Surrogate-model predictions

m-hafnium oxide, Cu_Hf-S_O | ML-predicted HSE06 hybrid DFT | binding energy (positive if they attract) (Cu_Hf(-1) + S_O(0) → Cu_Hf–S_O(-1)) 2.82 eV